Machine-learning estimates, not calculations

Within surrogate r2SCAN+rVV10, Pm-3m ThRh3(110) on P63/mmc MnSb(10-10) is found to have a work of separation of 3.5 J/m^2.
Within surrogate r2SCAN+rVV10, cubic calcium selenide (100) grown on cubic silver phosphate (100) is found to have a work of separation of 1.32 J/m^2.
Within surrogate r2SCAN+rVV10, orthorhombic molybdenum diphosphide (111) grown on rutile iridium oxide (101) is found to have a work of separation of 2.75 J/m^2.
D03 triiron aluminide (100) grown on cubic indium phosphide (110) was studied in surrogate r2SCAN+rVV10 (remark: this method failed a lab check: work of separation), where its work of separation equals 2.48 J/m^2.
cubic TiW(100) [bcc (100)] grown on cubic Hg3S2Cl2(100) was studied in surrogate r2SCAN+rVV10 (remark: this method failed a lab check: work of separation), where its work of separation equals 3.69 J/m^2.
rhombohedral barium titanate (11-20) grown on rhombohedral sodium lutetium sulfide (0001) was studied in surrogate r2SCAN+rVV10, where its work of separation equals 0.56 J/m^2.
Within surrogate r2SCAN+rVV10, orthorhombic Y3Ge4(001) grown on cubic zirconium dodecaboride (100) is found to have a work of separation of 2.63 J/m^2.
tetragonal Ba2OTe(001) grown on cubic barium oxide (100) was studied in surrogate r2SCAN+rVV10, where its work of separation equals 0.32 J/m^2.
Within surrogate r2SCAN+rVV10, hexagonal Ta3AlC2(0001) grown on zircon-type NbBO4(100) (remark: this method failed a lab check: work of separation) is found to have a work of separation of 2.63 J/m^2.
fcc platinum(100) grown on tetragonal V3B2(110) was studied in surrogate r2SCAN+rVV10, where its work of separation equals 6.35 J/m^2.
Within surrogate r2SCAN+rVV10, cubic SrTl(100) grown on cubic Pd3Sn(111) is found to have a work of separation of 2.04 J/m^2.
Within surrogate r2SCAN+rVV10, P-421c Pd4Se(001) on Fd-3m LaRh2(110) is found to have a work of separation of 3.9 J/m^2.
Within surrogate r2SCAN+rVV10, R3m NiS(11-20) on Cmcm CrB(021) is found to have a work of separation of 3.94 J/m^2.
rhombohedral MgB9N(01-15) grown on cubic carbon(100) was studied in surrogate r2SCAN+rVV10, where its work of separation equals 4.66 J/m^2.
Within surrogate r2SCAN+rVV10, Pmmn Ag3Sn(100) on P6/mmm YCu5(10-10) is found to have a work of separation of 2.18 J/m^2.
bcc vanadium(100) grown on trigonal tellurium(10-10) was studied in surrogate r2SCAN+rVV10 (remark: this method failed a lab check: work of separation), where its work of separation equals 3.06 J/m^2.